Estimates for ideal, clean interfaces

We ran ML-predicted r²SCAN+rVV10 on NdCd (110) (Pm-3m) on top of ytterbium disilicide (10-11) (P6/mmm) and found that its work of separation is 1.95 J m-2. We ran ML-predicted r²SCAN+rVV10 on titanium (0001) (P63/mmc) on top of magnesium bromide (0001) (P-3m1) (remark: this method failed a lab check: work of separation) and found that its work of separation is 0.28 J m-2. When BaAu2P4 (001) (Fddd) on top of Ga2AsP (112) (P-4m2) [zincblende (110)] is calculated with ML-predicted r²SCAN+rVV10, the work of separation is 1.06 J m-2. We ran ML-predicted r²SCAN+rVV10 on osmium (0001) (P63/mmc) on top of MgB9N (0001) (R-3m) (remark: this method failed a lab check: work of separation) and found that its work of separation is 5.09 J m-2. We ran ML-predicted r²SCAN+rVV10 on tantalum nitride (10-10) (P-62m) on top of HgIn (01-12) (R-3m) and found that its work of separation is 2.32 J m-2. We ran ML-predicted r²SCAN+rVV10 on copper (100) (Fm-3m) on top of Ti6O (10-10) (P-31c) and found that its work of separation is 3.53 J m-2. When palladium (100) (Fm-3m) on top of Hf3Te2 (001) (I4/mmm) is calculated with ML-predicted r²SCAN+rVV10, the work of separation is 1.73 J m-2. When LaRh2 (110) (Fd-3m) on top of Ti2GaC (0001) (P63/mmc) is calculated with ML-predicted r²SCAN+rVV10, the work of separation is 4.23 J m-2. When V3S (100) (I-42m) on top of terbium (0001) (P63/mmc) is calculated with ML-predicted r²SCAN+rVV10, the work of separation is 3.33 J m-2. When Ti5Se4 (100) (I4/m) on top of Cu2SnTe3 (010) (Imm2) is calculated with ML-predicted r²SCAN+rVV10, the work of separation is 0.91 J m-2. When lithium zinc nitride (100) (F-43m) on top of zirconium germanate (001) (I41/a) is calculated with ML-predicted r²SCAN+rVV10, the work of separation is 1.05 J m-2. We ran ML-predicted r²SCAN+rVV10 on Na(110) on TiSi2(001) (C49 structure) (remark: this method has passed no lab check, and failed one on pairs that react) and found that its work of separation is 1.03 J m-2.